Machine-learning estimates for possibly hypothetical materials

ML-r2SCAN+rVV10 with HSE06 band edges predicts that the SnS monolayer/NiAl (110) interface (remark: this method failed a lab check) has a Schottky barrier height for electrons of 1.0 eV. ML-r²SCAN predicts that Co-P-B metallic glass (17 at.% P and 6 at.% B, balance Co) (remark: a learned potential made the glass) has a formation energy per atom (E_form) of -0.1 eV atom⁻¹. ML-r2SCAN+rVV10 predicts that PdAs₂ (110) (Pa3̄) deposited on Na₂PtO₂ (001) (Immm) (remark: this method failed a lab check) has a work of separation W_sep of 0.6 J m-2. ML-HSE06 with spin–orbit coupling predicts that In0.5Ga0.5As0.9375P0.0625/AlAs0.8125Sb0.1875 on InP(001) (remark: this method failed a lab check) has a valence band step from the second layer to the first layer of 0.2 eV. ML-r2SCAN+rVV10 gives the copper(II) sulfate(011) surface (P1̄) (from the bulk band edges) an E_vac − E_VBM of 7.9 eV. an ML model of a dielectric-dependent hybrid with spin–orbit coupling gives the Ba₀.₅Pb₀.₅SnO₃/KTa₀.₇₅Nb₀.₂₅O₃ heterojunction, strained to PrScO₃ (001) (remark: this method failed a lab check) a valence band step from the second layer to the first layer of 0.1 eV. ML-r2SCAN+rVV10 predicts that the SnSe monolayer/TaS₂ interface has an energy per unit area to separate the interface into unrelaxed slabs of 0.5 J m-2. ML-r²SCAN predicts that a Ni₃In/a-HfO₂ stack (remark: a learned potential made the glass; this method failed a lab check) has a metal gate effective work function of 4.1 eV.